- Cu₂ScAlO₄ (P-1): ML-r²SCAN+U, with HSE06's ε∞ ε_s 11
- Ti (P63/mmc), dilute Ir solute: ML-r2SCAN dissolution energy from the elemental solute -1.4 eV
- NbC(100)/MoSi₂N₄ monolayer contact: ML-r²SCAN+rVV10 with HSE06 band edges (remark: this method failed a lab check) Schottky barrier Φ_n 0.0 eV
- zirconium in aluminum at 650 K: ML-r2SCAN ΔG_seg at grain boundaries -0.4 eV
- C2/m NbSb2(10-1) on P63/mmc MoS2(0001): ML-r²SCAN+rVV10 with HSE06 band edges (remark: this method failed a lab check) Schottky barrier Φ_n 0.7 eV
- Ni3B on GaN(0001): ML-r2SCAN specific interface energy γ_i 1.9 J/m^2
- MoSi₂(110)/GaTe monolayer contact: ML-r²SCAN+rVV10 with HSE06 band edges (remark: this method failed a lab check) Schottky barrier Φ_n 0.5 eV
- BaSr₂Ga₂Si₂ (Immm): ML-r2SCAN plasma energy 2.4 eV
- Ga(010) deposited on olivine-structured BeAl₂O₄(101): ML-r²SCAN+rVV10 with HSE06 band edges Schottky barrier Φ_n 4.2 eV
- Th2PdSi3 (Fmmm): ML-r²SCAN+rVV10 bulk modulus B_0 131 GPa
- NaCa₂YMg₂Te₆ (P2₁/m): ML-r2SCAN r2SCAN electronic dielectric constant 6.2
- amorphous Ge54As21Te25: ML-r²SCAN+rVV10 (remark: a learned potential made the glass) energy of formation 0.1 eV atom⁻¹